Machine-learning estimates, not calculations

Compound & Space group & Case & Functional & Remark & Result \\
\hline
ZrSiO4 & I41/amd & Ge on Zr's site next to Li on Si's site & ML-estimated HSE06 & - & defect-pair binding energy for Ge_Zr(-2) + Li_Si(-3) → Ge_Zr–Li_Si(-5) -1.53 eV \\
hexagonal La2O3 & P-3m1 & B at a site normally held by La in the first coordination shell of a single B atom replacing La & ML-predicted HSE06 & - & binding energy for all-neutral constituents 0.51 eV \\
zinc-blende CdTe & F-43m & first-neighbour pair formed by an extra N atom between lattice sites and the Br-on-Te substitution & ML-HSE06 & shallow levels aren't counted & ε(+1/0) − E_V 0.2 eV \\
4H-SiC & - & one O atom in place of a host Si atom with the K-on-Si substitution as its nearest neighbour & ML-predicted HSE06 & shallow levels aren't counted & energy of the 0/-1 transition above the valence band top 1.29 eV \\
corundum (Al2O3) & - & nearest-neighbor pair of a nitrogen interstitial and calcium replacing an aluminum atom & ML-predicted HSE06 & shallow levels aren't counted & thermodynamic charge transition level (+2/+1) from the valence band 0.88 eV \\
fluorite CaF2 & - & Cl on F's site next to interstitial Cr & ML-estimated HSE06 & - & charge-conserving binding energy for Cl_F(0) + Cr_i(+2) → Cl_F–Cr_i(+2) 0.56 eV \\
monoclinic ZrO2 & - & first-neighbour pair formed by the Sc_Zr substitutional defect and a single Cr interstitial & ML-HSE06 & shallow levels aren't counted & ε(0/-1) − E_V 4.19 eV \\
wurtzite GaN & P63mc & nearest-neighbor pair of an O atom at an interstitial site and As replacing a N atom & surrogate HSE06 & - & binding energy for As_N(0) + O_i(-2) → As_N–O_i(-2) 0.2 eV \\
monoclinic HfO2 & - & one O atom in an interstitial position next to an interstitial Cu atom & estimated HSE06 & shallow levels aren't counted & ε(0/-1) above the valence band maximum 2.96 eV \\
YF3 & Pnma & migration of interstitial sulfur, orthorhombic, charge -2 & ML-r2SCAN & - & migration enthalpy 1.04 eV \\
wurtzite AlN & P63mc & nearest-neighbor pair of O replacing a N atom and substitutional O on the N sublattice & ML-predicted HSE06 & shallow levels aren't counted & 0/-2 ionization level above the VBM 5.57 eV \\
Hf0.5Zr0.5O2 in hafnia's polar orthorhombic form, with Hf and Zr in alternate (001) planes & - & one Fe atom in place of a host Zr atom with Li substituting for Zr as its nearest neighbour & ML-predicted HSE06 & shallow levels aren't counted & energy of the -4/-5 transition above the valence band top 3.73 eV \\